Estimated by a model fitted to DFT

estimated HSE06 hybrid DFT gives H(i)-Cl(As) in zincblende gallium(III) arsenide [F-43m, #216] a binding energy (positive if they attract) (between neutral defects) of 1.79 eV. estimated HSE06 hybrid DFT gives Ag on Hf's site next to interstitial H in monoclinic HfO2 [P21/c] a binding energy (positive if they attract) (Ag_Hf(0) + H_i(+1) → Ag_Hf–H_i(+1)) of 0.54 eV. surrogate HSE06 hybrid DFT predicts that Mn(i)-C(N) in hexagonal gallium(III) nitride has a binding energy (positive if they attract) (Fermi level at the conduction band's bottom) of 0.32 eV. ML-HSE06 hybrid DFT predicts that Ni(i)-Ta(Al) in α-aluminium oxide [R-3c, #167] has a binding energy (positive if they attract) (Fermi level at mid-gap) of 0.39 eV. ML-HSE06 hybrid DFT predicts that Va(Si)-Sn(Si) in alpha-quartz silicon dioxide [P3221, #154] has a binding energy (positive if they attract) (between neutral defects) of 1.53 eV. ML-predicted HSE06 hybrid DFT gives S(C)-B(Si) in 3C-silicon carbide [F-43m, #216] a binding energy (positive if they attract) (B_Si(-1) + S_C(+2) → B_Si–S_C(+1)) of 2.1 eV. ML-estimated HSE06 hybrid DFT predicts that Si(B)-Ba(B) in h-boron nitride has a binding energy (positive if they attract) (Fermi level at the conduction band's bottom) of 0.51 eV. ML-estimated HSE06 hybrid DFT gives Si(Ga)-C(Ga) in beta-gallia [C2/m, #12] a binding energy (positive if they attract) (C_Ga(+1) + Si_Ga(+1) → C_Ga–Si_Ga(+2)) of 0.09 eV. surrogate HSE06 hybrid DFT gives Be(Zr)-Al(Zr) in monoclinic ordered Hf0.5Zr0.5O2 [Pc, #7] (chemically ordered alloy) a binding energy (positive if they attract) (Fermi level at mid-gap) of 0.09 eV. estimated HSE06 hybrid DFT gives Sn(Ga)-B(In) in monoclinic IGZO [P2/m, #10] (chemically ordered alloy) a binding energy (positive if they attract) (B_In(+1) + Sn_Ga(+1) → B_In–Sn_Ga(+2)) of -0.07 eV. surrogate HSE06 hybrid DFT gives Zn(In)-S(O) in bixbyite indium sesquioxide a binding energy (positive if they attract) (S_O(+4) + Zn_In(+1) → S_O–Zn_In(+5)) of 3.9 eV. ML-estimated HSE06 hybrid DFT predicts that Be(i)-F(O) in monoclinic zirconium oxide [P21/c, #14] has a binding energy (positive if they attract) (F_O(+1) + Be_i(0) → F_O–Be_i(+1)) of 0.12 eV. estimated HSE06 hybrid DFT gives Mn(i)-S(O) in hexagonal lanthanum(III) oxide [P-3m1, #164] a binding energy (positive if they attract) (S_O(+2) + Mn_i(+4) → S_O–Mn_i(+6)) of -0.61 eV. surrogate HSE06 hybrid DFT predicts that Cu(i)-Cu(i) in diamond cubic silicon [Fd-3m, #227] has a binding energy (positive if they attract) (between neutral defects) of 0.63 eV.